Estimates, from a fitted model

ML-estimated transverse sound velocity of Ti2AlC0.54N0.46 is 6.3 km/s at RT.